These calculated values have been blurred a little, so none is exact.

Next is the Al_Si–Oᵢ pair in silicon, where approximate r²SCAN puts the metastable acceptor ionization energy (0/−) at 0.4 eV.
In this work, the lowest energy found relative to the nearest-neighbour configuration for defects 4.71 Å apart in charge state 0 for the Al_Ge–Bi_Ge pair in germanium at the approximate r²SCAN level is 0.0 eV.
[approximate r²SCAN] The energy change on moving the impurity from the interior of GaAs to the interior of In₀.₅Ga₀.₅P for F as an interstitial at the interface of In0.5Ga0.5P on GaAs(001) (1.56×10¹⁴ per cm²) is 0.0 eV.
Applied to In migration by the interstitial mechanism in GeO2 (P3121, α-quartz, charge +1) (remark: The lowest form's or the saddle's largest moves, in the smaller cell and then in HSE06, add up to over 0.8 Å, so HSE06's value is less sure), approximate r²SCAN gives the upper bound for the barrier height of long-range 3-D migration as 1.7 eV.
Evaluating the donor ionization energy (+/0) for the Ga_As–In_Ga pair in gallium arsenide with approximate HSE06 gives about 0.7 eV.
For reference, the approximate r²SCAN shift of the VBO and CBO (Al₀.₂₅Ga₀.₇₅N − GaN) for In replacing Al or Ga at the interface of Al₀.₂₅Ga₀.₇₅N grown on GaN(0001) (2.85×10¹⁴ per cm²) is about -0.12 eV.
If you need the valence band offset (first layer relative to the second layer) for the GaAs₁₋ₓSbₓ (x = 0.8125)/GaAs₁₋ₓSbₓ (x = 0.625) interface, (001) orientation, at the in-plane lattice constant of InP, approximate HSE06 + SOC gives 0.16 eV.
Method: approximate HSE06; property: metastable charge-state transition level (2+/+) under the CBM; structure: the B_Al–V_Al pair in aluminum nitride (remark: B_Al–v_Al can rearrange into a lower defect); value: about 5.38 eV.
Approximate r²SCAN | a substitutional Pb impurity (Ge or Si site) at the Si₀.₇₅Ge₀.₂₅-on-Si(001) interface (0.84×10¹⁴ per cm²) (remark: the alloy is an ordered stand-in) | band line-up shift (Si₀.₇₅Ge₀.₂₅ minus Si) | 0.0 eV
This section concerns F in Al at 800 K, whose segregation free energy at grain boundaries (ΔF_seg) in approximate r²SCAN is about -0.8 eV.
If approximate HSE06 is used for B on Si's site next to Zr on Si's site in α-quartz SiO2 (P3221), the resulting complex binding energy (neutral defects, positive = bound) is 0.35 eV.
